Machine-learning estimates for real and hypothetical materials.

With ML-r2SCAN+U shifted to the HSE06 gap, we obtain for K4Mn4NbAu3O16 (P1) a photon energy hν at the 10 per micron onset of direct absorption of 3.3 eV.
Calculations on CsCuTiSe3 (P21/m) with ML-r2SCAN+rVV10 shifted to the HSE06 gap yield a photon energy hν at the 10 per micron onset of direct absorption of 1.6 eV.
With ML-r2SCAN+rVV10 shifted to the HSE06 gap, we obtain for Ga2MgTe4 (I-42m) a photon energy hν at the 10 per micron onset of direct absorption of 2.4 eV.
With ML-r2SCAN shifted to the HSE06 gap, we obtain for TiAs12O20 (P-1) a photon energy hν at the 10 per micron onset of direct absorption of 4.3 eV.
Calculations on BaCo2SbRuO8 (C2/m) with ML-r2SCAN+U shifted to the HSE06 gap yield a photon energy hν at the 10 per micron onset of direct absorption of 2.6 eV.
With ML-r2SCAN+rVV10 shifted to the HSE06 gap, we obtain for Mo2HgSmO8 (I4/mmm) a photon energy hν at the 10 per micron onset of direct absorption of 4.0 eV.
With ML-r2SCAN shifted to the HSE06 gap, we obtain for Pb3Tl3MgCs3F20 (P312) a photon energy hν at the 10 per micron onset of direct absorption of 4.5 eV.
With ML-r2SCAN+U+rVV10 shifted to the HSE06 gap, we obtain for ReK2Cl6 (Cmm2) a photon energy hν at the 10 per micron onset of direct absorption of 3.5 eV.